{"formula": "BiCdO2Cl", "sg": "P21/m", "xc": "ML-r2SCAN, quasi-harmonic to first order", "direction-averaged linear expansion coefficient αL(300 K) computed with the r2SCAN functional [10⁻⁶/K]": 12.3}
{"formula": "amorphous Mo74Na26 oxide", "xc": "ML-r2SCAN", "remark": "a learned potential made the glass", "static relative permittivity": 11.3}
{"formula": "ZnIn3AsTe4", "sg": "P1", "case": "(10-1) surface", "xc": "ML-r2SCAN", "γ_surf [J m⁻²]": 0.39}
{"formula": "YMoS3", "sg": "R-3", "case": "(01-12) surface", "xc": "ML-r2SCAN", "valence band maximum below the vacuum level [eV]": 4.77}
{"formula": "Cu2InAlTe4", "sg": "I-4", "case": "Mg replacing In, in the growth limit that most favours this defect", "xc": "ML-r2SCAN+rVV10 with HSE06 band edges", "remark": "further charges may be stable", "formation energy (EF = Eg/2) [eV]": -0.12}
{"formula": "AuPt deposited on a-ZrO2", "xc": "ML-r2SCAN", "remark": "a learned potential made the glass; this method failed a lab check", "eWF [eV]": 5.02}
{"formula": "Zr3Al7Ag14Rh7S34", "sg": "C2/m", "xc": "ML-r2SCAN", "hole effective mass [m0]": 1.65}
{"formula": "YVBr3", "sg": "C2/m", "xc": "ML-HSE06+D3", "estimated VBM–CBM gap [eV]": 1.96}